Estimated by a model fitted to DFT

{"compound": "β-Ga2O3", "space_group": "C2/m", "system": "N on O's site next to Na on Ga's site", "method": "surrogate HSE06", "remark": "shallow levels aren't counted", "CBM-referenced depth of ε(0/-1) [eV]": 1.84}
{"compound": "wurtzite ZnO", "system": "substitutional Mo on the Zn site as a nearest neighbour of the F_i defect", "method": "ML-predicted HSE06", "remark": "shallow levels aren't counted", "energy of the +2/+1 transition below the conduction band bottom [eV]": 1.2}
{"compound": "theta-Al2O3", "system": "one Mo atom in place of a host Al atom paired with Ba occupying one Al site at nearest-neighbour distance", "method": "surrogate HSE06", "remark": "shallow levels aren't counted", "transition level below conduction band (+1/0) [eV]": 4.1}
{"compound": "Hf0.5Zr0.5O2 in hafnia's polar orthorhombic form, with Hf and Zr in alternate (001) planes", "system": "Si_Zr-O_i pair", "method": "ML-predicted HSE06", "remark": "shallow levels aren't counted", "depth of the +1/0 level below the CBM [eV]": 4.45}